Properties predicted by machine learning for materials that may not exist (not first-principles results)

ZnTe/Cd0.25Mg0.75S0.3125Se0.6875 interface, strained to Zn0.875Cd0.125Se (001)
functional: ML-HSE06+SOC
remark: this method failed a lab check
valence band lineup (ZnTe measured from Cd0.25Mg0.75S0.3125Se0.6875): 1.84 eV

LaY3P4 (space group Cmmm), (110) surface plane
functional: ML-RPBE
RPBE adsorption energy of Cl: -1.77 eV

interface between TaB2 and SiGe(110)
functional: ML-r2SCAN with HSE06 band edges
remark: this method failed a lab check
Schottky barrier to the conduction band: 0.62 eV

Ta-Ti-Hf-O glass (cation ratio Ta:Ti:Hf = 71:23:6)
functional: ML-r2SCAN+rVV10
remark: a learned potential made the glass
energy of formation ΔEf: -3.12 eV per atom